Estimates for ideal, clean interfaces

Ir(001) on TaSi2(11−21) (C40 structure) | estimated r²SCAN+rVV10 (remark: this method has passed no lab check, and failed one on pairs that react) | work of separation: 5.32 J/m2
CuZn(110) on ZrO2(100) (polar orthorhombic hafnia structure) | estimated r²SCAN+rVV10 (remark: this method failed a lab check: a work of adhesion's change between two substrates) | work of separation: 0.96 J/m2